This document contains no calculations or measurements, only machine-learned estimates of what each named method would give. Some random noise has been added.

We consider Ir(111) bonded to antifluorite-type Na2O(111) with C impurities at 7.7e14 cm⁻² in between (remark: not checked against measurements), for which the ML-r2SCAN relaxed adhesion energy (work per area to split the interface, minimized over which surface keeps the impurity) is about 0.7 J/m².
For reference, the ML-r2SCAN dopant segregation energy for an extra Au atom between lattice sites sitting between the ZrZn film and the Ge(110) surface (remark: an idealized interface) is -2.48 eV.
The short answer is that the ML-r2SCAN work of separation after relaxation for the Mg(0001)/LaB6(111) (calcium hexaboride structure) interface after the addition of 13.4 atoms of F per square nanometre (remark: not checked against measurements) is 0.7 J/m².
The defect binding energy (pair and separate parts all uncharged, positive means bound) obtained with ML-HSE06 for one P atom in place of a host O atom and the Cu_i defect in adjacent positions in the Ga2O3 (C2/m) lattice is 1.65 eV.
When the Mg-on-Si substitution at the interface between RhGa (relaxed from COD 1540930) and Si(001) (remark: an idealized interface) is treated with ML-r2SCAN, the segregation energy (final minus initial energy as the dopant leaves the semiconductor interior for the best interface site) is -2.73 eV.
